Estimates for ideal, clean interfaces

compound	theory	remark	interfacial work of separation [J m-2]
Pm-3m LaPb3(110) on Pm-3m LaSn3(110)	ML-predicted r2SCAN+rVV10	-	1.7
Fm-3m Au(111) on Fm-3m Xe(111)	ML-predicted r2SCAN+rVV10	this method failed a lab check: work of separation	0.3
P41212 Ti5Si4(101) on I4/m Ti4O5(001)	ML-predicted r2SCAN+rVV10	-	2.4
P-6m2 MoC(10-10) on P6/mmm TiB2(10-11)	ML-predicted r2SCAN+rVV10	-	4.3
P6_3/mcm Zr5Si3(10-10) on Pnma Cr3C2(001)	ML-predicted r2SCAN+rVV10	-	4.2
Cmcm YGe3(001) on P-3m1 Ac2O3(0001)	ML-predicted r2SCAN+rVV10	this method failed a lab check: work of separation	1.5
Pm-3m NbRh3(100) on Fm-3m K2O(111)	ML-predicted r2SCAN+rVV10	this method failed a lab check: work of separation	0.7
R-3c IrF3(01-12) on F-43m BN(110)	ML-predicted r2SCAN+rVV10	-	1.1
Fm-3m ScS(100) on P4_132 Nb3Al2C(100)	ML-predicted r2SCAN+rVV10	-	2.1
P-6m2 TaN(10-10) on P6_3/mmc Tc(10-10)	ML-predicted r2SCAN+rVV10	-	2.9
P4/mmm FePd(101) on R-3m Pt2Te3(0001)	ML-predicted r2SCAN+rVV10	-	1.5
I4_1md NbP(001) on I-4 ZnGa2Se4(100)	ML-predicted r2SCAN+rVV10	this method failed a lab check: work of separation	1.6
I4/mmm TiGa3(112) on P63/mmc BN(0001)	ML-predicted r2SCAN+rVV10	this method failed a lab check: work of separation	0.3
Fd-3m YRh2(100) on Pnma Ca2Sn(001)	ML-predicted r2SCAN+rVV10	this method failed a lab check: work of separation	2.1
Cmcm Pd3Te2(021) on Fm-3m Li2S(111)	ML-predicted r2SCAN+rVV10	this method failed a lab check: work of separation	0.7
film of CuPd(110) on ThO2(111)	ML-predicted r2SCAN+rVV10	this method failed a lab check: a work of adhesion's change between two substrates	1.1